ML estimates for materials that may not exist

formula; symmetry; case; theory; remark; result
HfTiSi2In; Amm2; Si migration by the vacancy mechanism, path: the easiest; ML-r²SCAN on a learned potential's paths; -; migration barrier 0.72 eV
RhNi4Cd2Sn; P4/mmm, no. 123; -; ML-PBEsol; -; shear modulus 50 GPa
RbSbSe2; P-1, no. 2; (010) slab; an ML model of the study of adsorption in HSE06 (starting from r²SCAN's structures); -; adsorption energy of CO by HSE06 -0.10 eV
Sc2TcO5; P-1; -; ML-r²SCAN and HSE06; -; static dielectric constant 18.8
ML HfSe2/Pt(110) interface; -; -; ML-r²SCAN+rVV10 with HSE06 band edges; this method failed a lab check; electron barrier 0.45 eV
SrAlSiN3; Cc, no. 9; (100) slab; ML-r2SCAN; -; surface energy 1.55 J/m2
Mg5Pt2; P63/mmc, no. 194; (11-20) slab; ML-PBEsol; -; work function 3.75 eV
ZnAl2GeSb4; I-42m; Zn vacancy, in the growth that favours it most; ML-r²SCAN+rVV10 with HSE06 band edges; further charges may be stable; formation energy with Fermi level in mid gap 1.33 eV
Zr2Cu/AlN(000-1) metal-semiconductor junction; -; -; ML-r2SCAN; -; interface energy 1.46 J/m²
In0.0625Al0.9375As0.6875P0.3125/Al0.0625Ga0.9375As on GaAs(001); -; -; ML-HSE06 with spin–orbit coupling; this method failed a lab check; electron barrier from the first layer into the second 0.02 eV
HgTi2Se4; Pm-3m, no. 221; -; ML-r²SCAN+rVV10; -; predicted band gap 0.00 eV
AuNi gate on SiO2; -; -; ML-r2SCAN; "a learned potential made the glass; this method failed a lab check"; effective work function 4.67 eV
W4Fe4Si3Sb; P-1, no. 2; -; ML-r2SCAN; -; formation energy -0.01 eV/atom
Sr4SbPO; I4mm, no. 107; at 300 K; ML-r²SCAN+rVV10; -; isotopically pure lattice thermal conductivity 1.77 W/(m K)
Ca5PbS6O; C2/m, no. 12; Vac_S; ML-DD-RSH-CAM; further charges may be stable; transition level above valence band (+1/0) 1.48 eV
cubic Na(100) on a tetragonal InGaP2(001) [zincblende (100)] substrate; -; -; ML-r²SCAN+rVV10 with HSE06 band edges; this method failed a lab check; electron barrier 0.73 eV